# Machine-learning estimates for known or invented materials (not simulated directly)

Calculations on LiGaGe$_2$ (lithium gallium germanide) in P4 with ML-DFT (r2SCAN) yield an electron band mass of 0.3 m0.

With ML-DFT (r2SCAN), we obtain for the (001) face of Y$_2$NiAuAl$_6$ intermetallic in P4mm a surface energy σ of 1.5 J m⁻².

Calculations on the point defect v$_\text{O}$ in holmium niobate (HoNbO$_4$) in Ama2 with ML-hybrid DFT (HSE06) (remark: further charges may be stable; 4f levels left out) yield a charge-state transition level (+1/0) referenced to the VBM of 4.0 eV.

Calculations on CdGePBr in R3m with ML-hybrid DFT (HSE06) yield a predicted bandgap energy of 1.5 eV.

Calculations on the point defect N$_\text{O}$ in BaGa$_2$Si$_2$O$_8$ in C2/c with ML-DD-RSH-CAM (remark: further charges may be stable) yield a charge-state transition level (+1/0) referenced to the VBM of 3.2 eV.

With ML-hybrid DFT (HSE06), we obtain for Ge8ZrC6Ir in P21/m a predicted bandgap energy of 0.0 eV.

Calculations on the junction between gallium antimonide and In$_{0.625}$Al$_{0.375}$As$_{0.5625}$P$_{0.4375}$ (substrate: GaSb(110)) with ML-HSE06 with spin–orbit coupling (remark: this method failed a lab check) yield a valence band step from the second layer to the first layer of 0.8 eV.

Calculations on the (100) face of Ag$_2$MgSnTe$_2$Se$_2$ in C2 with ML-RPBE yield an adsorption energy of atomic sulfur at the GGA-RPBE level of 0.7 eV.

With ML-r2SCAN+rVV10, we obtain for Ni–Ti–H glass (56 at.% Ni, 14 at.% Ti and 30 at.% H, mass density 2.309 g cm⁻³) (remark: a learned potential made the glass) a formation energy of -0.1 eV per atom.

With an ML model of the study of a defect (r2SCAN, against HSE06's band edges), we obtain for the point defect Sb$_\text{i}$ in scandium pyrogermanate (Sc$_2$Ge$_2$O$_7$) in P4$_3$2$_1$2 (remark: further charges may be stable) a ΔE$_f$ of the defect at midgap under optimal growth conditions for its formation of 4.1 eV.

With ML-r2SCAN with HSE06 band edges, we obtain for S on N's site in Nd3ONSe2 in Pna21 (in the growth that favours it most) (remark: further charges may be stable) a ΔH$_f$ (E$_F$ = E$_{VBM}$ + E$_g$/2) of 0.2 eV.

Calculations on the CaGa/alumina interface with ML-DFT (r2SCAN) (remark: a learned potential made the glass; this method failed a lab check) yield a gate electrode EWF of 3.3 eV.